Estimated by a model fitted to DFT

Crystal	Method	Remark	Work of separation W_sep [J m-2]
P63/mmc Sm(0001) on P21/m MoTe2(001)	ML-predicted r2SCAN+rVV10	-	1.96
rhombohedral RbTbS2(10-14) with a cubic Li2Te(111) overlayer	ML-predicted r2SCAN+rVV10	-	0.53
orthorhombic Cd2GeAs4(001) with a triclinic HfZrO4(001) [baddeleyite (001)] overlayer	ML-predicted r2SCAN+rVV10	-	0.7
Fd-3m ZrMo2(100) on I-4 ZnGa2Se4(100)	ML-predicted r2SCAN+rVV10	this method failed a lab check: work of separation	2.81
cubic SrZrO3(100) with a monoclinic Ni5Ge3(100) overlayer	ML-predicted r2SCAN+rVV10	this method failed a lab check: work of separation	1.58
tetragonal Sr2ZnN2(001) with a chalcopyrite CuInTe2(001) overlayer	ML-predicted r2SCAN+rVV10	-	0.56
P4/mmm MnPd(110) on I4/mcm TlInSe2(110)	ML-predicted r2SCAN+rVV10	this method failed a lab check: work of separation	1.43
Pm-3m ScPd3(111) on Fd-3m NdPt2(111)	ML-predicted r2SCAN+rVV10	-	3.31
cubic TiRu(110) with a cubic La(110) overlayer	ML-predicted r2SCAN+rVV10	-	2.86
cubic Si(100) with an orthorhombic Ru2Si(100) overlayer	ML-predicted r2SCAN+rVV10	this method failed a lab check: work of separation	5.45
orthorhombic Co2Si(001) with an α-V2C(110) overlayer	ML-predicted r2SCAN+rVV10	-	5.58
MoSi2-type OsAl2(001) with a tetragonal Ca4As2O(001) overlayer	ML-predicted r2SCAN+rVV10	-	1.06
hexagonal PbI2(0001) with a trigonal La2O2Se(01-11) overlayer	ML-predicted r2SCAN+rVV10	-	0.23
rhombohedral B13C2(01-15) with a hexagonal Tb(10-10) overlayer	ML-predicted r2SCAN+rVV10	-	4.61
Sb(0001) deposited on ZrC(110)	ML-predicted r2SCAN+rVV10	this method has passed no lab check, and failed one on pairs that react	1.81
Pnma Nb2C(100) on R-3c Ga2O3(10-11)	ML-predicted r2SCAN+rVV10	this method failed a lab check: work of separation	3.12
bcc Ta(111) with a hexagonal YGa2(11-20) overlayer	ML-predicted r2SCAN+rVV10	-	3.27
Rh(111) deposited on TaB(101)	ML-predicted r2SCAN+rVV10	this method has passed no lab check, and failed one on pairs that react	4.73
spinel ZnAl2S4(100) with a L12 Ni3Si(110) overlayer	ML-predicted r2SCAN+rVV10	this method failed a lab check: work of separation	1.85
rock-salt LiH(100) with a cubic SrPd2(100) overlayer	ML-predicted r2SCAN+rVV10	this method failed a lab check: work of separation	1.37
Fm-3m ZrN(100) on P4/mmm MnPt(101)	ML-predicted r2SCAN+rVV10	-	2.23
cubic ZnSe(100) with a C15 NdPt2(100) overlayer	ML-predicted r2SCAN+rVV10	this method failed a lab check: work of separation	2.06
trigonal Te(10-10) with a tetragonal Ba2Nb5O9(001) overlayer	ML-predicted r2SCAN+rVV10	this method failed a lab check: work of separation	0.94
Sr(001) deposited on ε-TaN-type TaN(11−20)	ML-predicted r2SCAN+rVV10	this method has passed no lab check, and failed one on pairs that react	1.9